Machine-learning estimates for real and hypothetical materials (not calculations).

[ML-HSE06] Hf2(BO4)(PO4) (No. 119), Br_O (remark: further charges may be stable): transition level above valence band (+1/0) = 5.09 eV
[ML-HSE06] Ca2Ge7O16 (No. 117), N_Ge (remark: further charges may be stable): transition level above valence band (+1/0) = 1.82 eV
[ML-r²SCAN with HSE06 band edges] orthorhombic iron disilicide, B_Si (remark: further charges may be stable): transition level above valence band (+1/0) = 0.17 eV
[ML-HSE06] calcium aluminum phosphide Ca3Al2P4 (No. 15), Al_i (remark: further charges may be stable): transition level above valence band (+1/0) = 1.60 eV
[ML-HSE06] magnesium beryllium titanium nitride Mg2Be2TiN4 (No. 166), N_i (remark: further charges may be stable): transition level above valence band (+1/0) = 0.55 eV
[ML-HSE06] MgV2O6 (P-1), interstitial V (remark: further charges may be stable): transition level above valence band (+1/0) = 2.90 eV
[ML-r²SCAN with HSE06 band edges] Mg2In2Se4S (No. 164), N_S (remark: further charges may be stable): transition level above valence band (+1/0) = 0.24 eV
[ML-HSE06] Ca3Al2Ge3O12 garnet, La_Ca (remark: further charges may be stable): transition level above valence band (+1/0) = 5.39 eV
[ML-r²SCAN with HSE06 band edges] CaMg2Zn2HgS6 (No. 1), S_Ca (remark: further charges may be stable): transition level above valence band (+1/0) = 0.92 eV
[ML-r²SCAN+rVV10 with HSE06 band edges] stannic selenide (SnSe2) (No. 164), Zn_Sn (remark: further charges may be stable): transition level above valence band (+1/0) = 0.31 eV
[ML-r²SCAN with HSE06 band edges] tantalum platinum selenide Ta2Pt3Se8 (No. 55), Mn_Ta (remark: further charges may be stable): transition level above valence band (+1/0) = 0.30 eV
[ML-HSE06] orthorhombic arsenic anhydride, S_As (remark: further charges may be stable): transition level above valence band (+1/0) = 3.37 eV
[ML-HSE06] NaTaS5 (Pca21), C on S's site (remark: further charges may be stable): transition level above valence band (+1/0) = 0.67 eV
[ML-HSE06] Hf2N2S (P-3m1), Ta on Hf's site (remark: further charges may be stable): transition level above valence band (+1/0) = 1.76 eV
[ML-HSE06] calcium zirconium trioxide (CaZrO3) (No. 62), Dy_Ca (remark: further charges may be stable; 4f levels left out): transition level above valence band (+1/0) = 5.52 eV
[ML-r²SCAN with HSE06 band edges] MgMoO4 (C2/m), Cl on O's site (remark: further charges may be stable): transition level above valence band (+1/0) = 3.32 eV
[ML-HSE06] Mg2SbN3 (Cmc21), W on Sb's site (remark: further charges may be stable): transition level above valence band (+1/0) = 2.64 eV
[ML-r²SCAN with HSE06 band edges] beryllium cadmium tin arsenide BeCdSn2As4 (No. 82), V_As (remark: further charges may be stable): transition level above valence band (+1/0) = 0.14 eV
[ML-r²SCAN with HSE06 band edges] Ca2LaNbO6 (Pc), H on O's site (remark: further charges may be stable): transition level above valence band (+1/0) = 4.19 eV
[ML-r²SCAN+rVV10 with HSE06 band edges] ordered ScP0.5As0.5 (No. 122), Ni_Sc (remark: further charges may be stable): transition level above valence band (+1/0) = 0.10 eV
[ML-HSE06] ordered Ga0.75Al0.25Sb (No. 215), Si_Ga (remark: further charges may be stable): transition level above valence band (+1/0) = 1.04 eV
[ML-HSE06] rubidium sodium lead oxide Rb2Na14Pb3O14 (No. 71), V_O (remark: further charges may be stable): transition level above valence band (+1/0) = 1.80 eV
[ML-r²SCAN with HSE06 band edges] BaHf2Si4Mo2O19 (No. 143), Ni_Si (remark: further charges may be stable): transition level above valence band (+1/0) = 1.17 eV
[ML-r²SCAN with HSE06 band edges] yttrium metaborate (YB3O6) (No. 72), Zr_Y (remark: further charges may be stable): transition level above valence band (+1/0) = 4.44 eV
[ML-r²SCAN with HSE06 band edges] Be2Ge2As3N (No. 5), V_Ge (remark: further charges may be stable): transition level above valence band (+1/0) = 0.17 eV
[ML-HSE06] Cu2MgSiSeS3 (No. 8), Al_Mg (remark: further charges may be stable): transition level above valence band (+1/0) = 2.26 eV
[ML-r²SCAN with HSE06 band edges] gallium aluminum nitride GaAl2N3 (No. 146), N_Al (remark: further charges may be stable): transition level above valence band (+1/0) = 2.32 eV
[ML-DD-RSH-CAM] scandium magnesium oxide Sc2Mg4O9 (No. 165), Sc_i (remark: further charges may be stable): transition level above valence band (+1/0) = 5.28 eV
[ML-r²SCAN with HSE06 band edges] ordered Ga0.5Al0.5N (No. 156), Sr_Ga (remark: further charges may be stable): transition level above valence band (+1/0) = 0.64 eV
[ML-r²SCAN with HSE06 band edges] zirconium(IV) fluoride (ZrF4) (No. 14), O_F (remark: further charges may be stable): transition level above valence band (+1/0) = 1.79 eV
[ML-HSE06] Sr2MgTeO6 (C2/m), F on O's site (remark: further charges may be stable): transition level above valence band (+1/0) = 3.69 eV
[ML-DD-RSH-CAM] magnesium tungsten nitride Mg3WN4 (No. 31), Sb_Mg (remark: further charges may be stable): transition level above valence band (+1/0) = 4.07 eV